Surrogate-model predictions

| Compound | Space group | System | Functional | Remark | Result |
|---|---|---|---|---|---|
| bromellite (BeO) | - | nearest-neighbor I$_{\mathrm{O}}$–Ga$_{\mathrm{Be}}$ pair | surrogate HSE06 | shallow levels aren't counted | (2+/0) defect level above the top of the valence band 5.96 eV |
| monoclinic HfO2 | P21/c | Mo on Hf's site next to Nb on Hf's site | ML-predicted HSE06 | shallow levels aren't counted | (0/-) defect level above the top of the valence band 4.45 eV |
| molybdenite (MoS$_2$) | P6$_3$/mmc | nearest-neighbor Ti$_{\mathrm{Mo}}$–Sc$_{\mathrm{Mo}}$ pair | ML-HSE06 | shallow levels aren't counted | (-/2-) defect level above the top of the valence band 0.5 eV |
| tetragonal SrTiO$_3$ | - | nearest-neighbor W$_{\mathrm{Sr}}$–I$_{\mathrm{O}}$ pair | surrogate HSE06 | shallow levels aren't counted | (4+/3+) defect level above the top of the valence band 2.1 eV |
| cubic Y$_2$O$_3$ | Ia-3 | nearest-neighbor O$_{\mathrm{i}}$–Se$_{\mathrm{O}}$ pair | ML-HSE06 | shallow levels aren't counted | (2+/0) defect level above the top of the valence band 1.79 eV |
| α-quartz GeO$_2$ | P3$_1$21 | nearest-neighbor Sc$_{\mathrm{Ge}}$–Al$_{\mathrm{Ge}}$ pair | ML-HSE06 | shallow levels aren't counted | (-/2-) defect level above the top of the valence band 3.11 eV |
| α-quartz SiO$_2$ | P3$_2$21 | nearest-neighbor P$_{\mathrm{Si}}$–I$_{\mathrm{O}}$ pair | ML-predicted HSE06 | shallow levels aren't counted | (2+/0) defect level above the top of the valence band 3.94 eV |
| monoclinic ZrO2 | P21/c | Te on O's site next to Te on O's site | ML-predicted HSE06 | shallow levels aren't counted | (4+/2+) defect level above the top of the valence band 1.62 eV |
| 2H-WS2 | P63/mmc | interstitial H next to interstitial Mn | ML-estimated HSE06 | shallow levels aren't counted | (+/0) defect level above the top of the valence band 1.04 eV |
| rhombohedral LaAlO$_3$ | R-3c | nearest-neighbor Cr$_{\mathrm{i}}$–Ge$_{\mathrm{La}}$ pair | ML-HSE06 | shallow levels aren't counted | (4+/3+) defect level above the top of the valence band 1.52 eV |
| CaF$_2$ | Fm-3m | nearest-neighbor N$_{\mathrm{F}}$–Cd$_{\mathrm{Ca}}$ pair | ML-HSE06 | shallow levels aren't counted | (0/-) defect level above the top of the valence band 3.65 eV |
| zinc blende GaAs | F-43m | nearest-neighbor Fe$_{\mathrm{i}}$–Cu$_{\mathrm{i}}$ pair | estimated HSE06 | shallow levels aren't counted | (+/-) defect level above the top of the valence band 1.28 eV |
| rutile SnO2 | P42/mnm | Sc on Sn's site next to Ta on Sn's site | ML-predicted HSE06 | shallow levels aren't counted | (+/0) defect level above the top of the valence band 0.42 eV |
| HfSiO4 | I41/amd | Ga on Si's site next to Hf on O's site | estimated HSE06 | shallow levels aren't counted | (-/2-) defect level above the top of the valence band 5.99 eV |
| α-Al$_2$O$_3$ | - | nearest-neighbor Te$_{\mathrm{O}}$–C$_{\mathrm{Al}}$ pair | ML-HSE06 | shallow levels aren't counted | (3+/+) defect level above the top of the valence band 1.55 eV |
| β-Ga$_2$O$_3$ | C2/m | nearest-neighbor Be$_{\mathrm{i}}$–C$_{\mathrm{O}}$ pair | surrogate HSE06 | shallow levels aren't counted | (6+/2+) defect level above the top of the valence band 1.73 eV |